amorphous Co26B47Fe20Nb7 by ML-r2SCAN (remark: a learned potential made the glass; the modulus is about 15% above a fully relaxed glass's) -> Young's modulus 233 GPa